# Machine-learning estimates (not calculations)

ML-r2SCAN+rVV10 predicts that orthorhombic AgLaSrTe$_{2}$S in Cmcm, No. 63 has an electron effective mass of 0.6 mₑ.
ML-DFT (r2SCAN) gives cubic ordered FrHg$_{0.5}$Zn$_{0.5}$F$_{3}$ in Fm$\bar{3}$m, No. 225 an electron effective mass of 0.4 mₑ.
ML-r2SCAN+U predicts that monoclinic CoPoSc$_{2}$O$_{6}$ in P2$_{1}$/c, No. 14 has an electron effective mass of 2.2 mₑ.
ML-r2SCAN+rVV10 gives orthorhombic TlOBr in Pmmn, No. 59 an electron effective mass of 0.23 mₑ.
ML-r2SCAN+rVV10 gives tetragonal K$_{3}$Fr$_{6}$BSb$_{2}$As$_{2}$ in P4$_{2}$/mmc, No. 131 an electron effective mass of 0.24 mₑ.
ML-DFT (r2SCAN) predicts that Fr2KPdF6 in I4/mmm has an electron effective mass of 5 mₑ.
ML-r2SCAN, over all directions predicts that monoclinic Al$_{3}$LaN$_{4}$ in P2, No. 3 has an electron effective mass of 0.7 mₑ.
ML-r2SCAN+rVV10 predicts that ScAl3C3 in P1 has an electron effective mass of 0.5 mₑ.
ML-r2SCAN+rVV10 predicts that Tl2MnHf2S6 in C2/m has an electron effective mass of 0.9 mₑ.
ML-r2SCAN+rVV10 gives monoclinic C$_{5}$H$_{7}$AgO$_{2}$ in P2$_{1}$/c, No. 14 an electron effective mass of 2.2 mₑ.
ML-r2SCAN+rVV10, without spin-orbit coupling, over all directions predicts that tetragonal Ag$_{3}$Cd$_{4}$ScRbCl$_{18}$ in I4mm, No. 107 has an electron effective mass of 7 mₑ.
ML-DFT (r2SCAN) gives cubic KRbFrAs in F$\bar{4}$3m, No. 216 an electron effective mass of 0.17 mₑ.
ML-r2SCAN+rVV10 predicts that triclinic C$_{14}$H$_{13}$BrO$_{4}$ in P$\bar{1}$, No. 2 has an electron effective mass of 8 mₑ.
ML-r2SCAN+rVV10 predicts that La3GaTiSe7 in P63 has an electron effective mass of 2.2 mₑ.
ML-r2SCAN+rVV10 predicts that rhombohedral ULi$_{2}$Cs$_{2}$Te$_{4}$ in R$\bar{3}$m, No. 166 has an electron effective mass of 6 mₑ.
ML-DFT (r2SCAN) predicts that orthorhombic Al$_{2}$Ca$_{3}$N$_{4}$ in Pnna, No. 52 has an electron effective mass of 0.4 mₑ.
ML-DFT (r2SCAN) predicts that RbK2AlF6 in P21/c has an electron effective mass of 0.5 mₑ.
ML-DFT (r2SCAN) predicts that orthorhombic Ag$_{6}$P$_{5}$Ir$_{2}$Se$_{11}$ in P2$_{1}$2$_{1}$2$_{1}$, No. 19 has an electron effective mass of 2.1 mₑ.
ML-DFT (r2SCAN) predicts that monoclinic Ac$_{3}$Li$_{4}$K$_{2}$F$_{15}$ in P2$_{1}$, No. 4 has an electron effective mass of 0.6 mₑ.
ML-r2SCAN+U gives hexagonal Sn$_{2}$Mn$_{3}$Li$_{4}$O$_{9}$ in P6$_{3}$cm, No. 185 an electron effective mass of 0.4 mₑ.
ML-DFT (r2SCAN) predicts that monoclinic TlScS$_{2}$O$_{8}$ in C2, No. 5 has an electron effective mass of 4 mₑ.
ML-r2SCAN+rVV10 gives rhombohedral CrCsTe$_{2}$ in R3m, No. 160 an electron effective mass of 0.6 mₑ.
ML-r2SCAN+U gives triclinic InCr$_{3}$GdO$_{11}$ in P$\bar{1}$, No. 2 an electron effective mass of 5 mₑ.
ML-DFT (r2SCAN) predicts that orthorhombic Ta$_{2}$Sr$_{3}$Ba$_{3}$O$_{11}$ in Pnn2, No. 34 has an electron effective mass of 1.0 mₑ.